film of MnSi on CdTe(001); ML-r²SCAN; interface energy per unit area 2.08 J m⁻²
orthorhombic CsAsSe2 in Pbca, Si atom occupying an As lattice site (SiAs); ML-HSE06 (remark: further charges may be stable); (0/-1) charge transition level above the VBM 0.89 eV
film of V3Si on α-Ga2O3(11-20); ML-r²SCAN; interface energy per unit area -1.77 J m⁻²
Mn3Al/Al2O3; ML-r²SCAN (remark: a learned potential made the glass); work of separation W_sep without relaxation 1.63 J m⁻²
monoclinic La6Al2Sb2Se11S2 in C2/m; ML-r2SCAN+rVV10; effective mass (holes) 1.65 m_0
hexagonal C10H13BrO2 in P6_3mc; ML-r2SCAN+rVV10; CBM effective mass 5.9 m_0
monoclinic ZnInAlS4 (zinc indium aluminum sulfide) in P2_1/m, S self-interstitial (S_{i}), at the defect's most favorable μ limit; ML-r2SCAN+rVV10 with HSE06 band edges (remark: further charges may be stable); defect formation energy E^f for a mid-gap Fermi level 1.39 eV
HfTe3(001) on top of Ge2As2Te5(0001); ML-r2SCAN+rVV10 (remark: this method failed a lab check); work per unit area to separate the interface into two free surfaces 0.32 J m⁻²
monoclinic Pt3HfS8 (platinum hafnium sulfide) in P2_1; ML-HSE06; E_f -0.75 eV/atom
Hf5Si3 on In2AsP(001); ML-r²SCAN; interface energy per unit area 0.00 J m⁻²
orthorhombic Mg2GaFeO5 (magnesium gallium iron oxide) in Ima2; ML-r²SCAN (remark: without LO-TO splitting); maximum zone-center phonon frequency (no LO-TO splitting) 715 cm⁻¹
rhombohedral Mg-Au compound Mg3Au in R-3, Au–Mg antisite pair, charge: 0; ML-r²SCAN; site-exchange energy for two neighboring atoms 1.27 eV
melt-quenched amorphous Si0.58Ta0.37Ti0.05Ox; ML-HSE06 (remark: a learned potential made the glass); predicted bandgap with tail states 5.06 eV
hexagonal Bi2S (bismuth sulfide) in P6_3mc; ML-r²SCAN; E_f -0.17 eV/atom
SiO2(0001) (quartz structure)/Re(0001) interface; ML-r2SCAN+rVV10 with HSE06 band edges; electron Schottky barrier 2.69 eV
trigonal Co3B6Mo11W3 in P-3m1; ML-r²SCAN; plasma frequency 2.86 eV
monoclinic Ge3Mn(InO4)4 in Pm; ML-r2SCAN+U; effective mass (holes) 3.9 m_0
tetragonal Sc-W-Ru compound Sc4WRu5 in P4/m; ML-r²SCAN; plasma frequency 5.02 eV
Ti alloyed with Pd (T = 400 K); ML-r²SCAN; ΔG_seg (bulk → GB) -0.33 eV
Sr4Sc2Ge3B4O19 in P1, (001) surface, from the bulk band edges; ML-HSE06; ionization energy 7.25 eV
HoAs(100) on top of SnO2(100); ML-r2SCAN+rVV10 (remark: this method failed a lab check); work per unit area to separate the interface into two free surfaces 1.18 J m⁻²
monoclinic Sr4AsI5 in P2/m, (2 2 -1) slab; ML-r2SCAN+rVV10; γ_surf 0.31 J m⁻²
monoclinic Bi2MnSe4 (bismuth manganese selenide) in C2; ML-r²SCAN; G-modulus 13.5 GPa
Ag3Bi on amorphous HfO2; ML-r²SCAN (remark: a learned potential made the glass); work of separation W_sep without relaxation 0.40 J m⁻²
tetragonal AgLiCd2Al2F12 in I4_1/acd; ML-r2SCAN+rVV10; predicted bandgap 3.02 eV
tetragonal BaPt2Si2 (barium platinum silicide) in P4/nmm, (0 0 1) slab; ML-r²SCAN; E_vac − EF 1.51 eV
orthorhombic Sr-Y-Pt compound SrYPt10 in Pmmm; ML-r²SCAN; plasma frequency 4.95 eV
melt-quenched amorphous Ta0.69Si0.24Ti0.07Ox; ML-r2SCAN+rVV10 (remark: a learned potential made the glass); modulus of elasticity 84 GPa
LiTeOF5 in P1; ML-r²SCAN; E_f -2.19 eV/atom
triclinic Rb2GeBr4 in P-1; ML-r²SCAN; E_f -1.40 eV/atom
melt-quenched amorphous Ge–Si–Sb–Se–S (13 at.% Ge, 6 at.% Si, 5 at.% Sb, 54 at.% Se and 22 at.% S); ML-r2SCAN+D3 (remark: a learned potential made the glass); predicted energy gap excluding band tails 1.86 eV
Mo alloyed with Rh (T = 700 K); ML-r²SCAN; ΔG_seg (bulk → GB) -1.24 eV